the triclinic W$_{2}$La$_{2}$O$_{9}$ (100) surface (from the bulk band edges) was studied in ML-r2SCAN+rVV10, where its ionization potential equals 6.9 eV.
Within ML-r2SCAN, the Cr$_{3}$Ca$_{2}$Sr$_{3}$O$_{14}$ (001) surface in I4$_{1}$/amd (from the bulk band edges) is found to have an ionization potential of 6.7 eV.
The (0001) surface of ScGaTe3 in R3m (from the bulk band edges) was studied in ML-HSE06, where its ionization potential equals 5.2 eV.
Within ML-r2SCAN, the Cu$_{7}$AlY$_{7}$Se$_{7}$S$_{8}$ (100) surface in Pnma (from the bulk band edges) is found to have an ionization potential of 4.8 eV.